Surrogate-model predictions for known or invented materials (not first-principles results).

Crystal; Method; Remark; Result
Ta5Si3 on ZnSe(110); ML-r²SCAN with HSE06 band edges; this method failed a lab check; electron barrier 0.77 eV
two-layer SbS2; ML-r²SCAN+rVV10; this method failed a lab check; work of separation 0.318 J/m²